Properties predicted by machine learning for real and hypothetical materials (not calculations).

Formula & Theory & Remark & Electron barrier from the first layer into the second [eV] \\
\hline
LaScO$_{3}$/CaZr$_{0.5}$Ge$_{0.5}$O$_{3}$ heterojunction on a (001) SrTiO$_{3}$ substrate & an ML model of a dielectric-dependent hybrid with spin–orbit coupling & this method failed a lab check & -0.2 \\
Ba0.5Sr0.5Sn0.5Ti0.5O3/KNbO3 on KTa0.5Nb0.5Se3(001) & an ML model of a dielectric-dependent hybrid with spin–orbit coupling & this method failed a lab check & -2.1 \\